Bi2Cu2O9PbSiZn2 (No. 1) | ML-r2SCAN meta-GGA | estimated aV (lowest direct gap) 1.34 eV
BaCoGe2O6 (No. 15), evaluated at temperature T = 300 K | ML-r²SCAN+U | frequency below which phonons contribute 90% of κL 180 cm-1
RbBe2Re2BiBr8F8 (C2) | ML-r²SCAN+rVV10 shifted to the HSE06 gap | direct optical absorption onset E_onset at 10 μm⁻¹ 3.46 eV
CaCu6Pd4 (No. 187) | ML-r2SCAN meta-GGA | B/G ratio 3.12